Estimates for ideal, clean interfaces

{"formula": "fcc Cu (100) on an orthorhombic NiSi (001) substrate", "xc": "surrogate r2SCAN+rVV10", "work of separation per unit area [J m-2]": 3.2}
{"formula": "hexagonal Re (0001) on a rhombohedral Ni3S2 (01-12) substrate", "xc": "surrogate r2SCAN+rVV10", "work of separation per unit area [J m-2]": 3.24}
{"formula": "rhombohedral RbDyO2 (0001) on a hexagonal InGaO3 (10-10) substrate", "xc": "surrogate r2SCAN+rVV10", "work of separation per unit area [J m-2]": 0.74}
{"formula": "fcc Pt (110) on a trigonal Co2AlSi2 (11-20) substrate", "xc": "surrogate r2SCAN+rVV10", "work of separation per unit area [J m-2]": 4.49}